## amorphous Se14As11S63Te12
an ML model of a learned potential results
ρ: 3.16 g/cm3

## glassy Ge14In9Se47Te30
an ML model of a learned potential results
ρ: 4.85 g/cm3

## glassy MgO-TiO2-SiO2-Ta2O5 (34 mol% TiO2, 13.8 mol% SiO2 and 6.4 mol% Ta2O5, balance MgO)
an ML model of a learned potential results
ρ: 4.23 g/cm3

## glassy As24Ga17Sb15Se44
an ML model of a learned potential results
ρ: 4.94 g/cm3

## amorphous Al77Te23 oxide
an ML model of a learned potential results
ρ: 3.58 g/cm3

## glassy Ge6Sb4Se90
an ML model of a learned potential results
ρ: 4.17 g/cm3

## glassy As13Se10Si13Te64
an ML model of a learned potential results
ρ: 4.91 g/cm3

## amorphous Sb11Ge11Se52Te26
an ML model of a learned potential results
ρ: 4.84 g/cm3

## glassy Sb18Se71Te11
an ML model of a learned potential results
ρ: 4.90 g/cm3

## amorphous Si86Y14 oxynitride with 14% N
an ML model of a learned potential results
ρ: 2.75 g/cm3

## glassy Ga14Se68Te18
an ML model of a learned potential results
ρ: 4.68 g/cm3

## amorphous Si65Al15Sc15Ti5 oxide
an ML model of a learned potential results
ρ: 2.44 g/cm3

## amorphous Sb83Ta17 oxide
an ML model of a learned potential results
ρ: 4.86 g/cm3

## glassy As26Ga7Ge17Te50
an ML model of a learned potential results
ρ: 5.18 g/cm3

## glassy Ga5S84Te11
an ML model of a learned potential results
ρ: 2.66 g/cm3

## glassy Si0.75Ti0.25OxNy (N/(N+O) = 0.07)
an ML model of a learned potential results
ρ: 2.53 g/cm3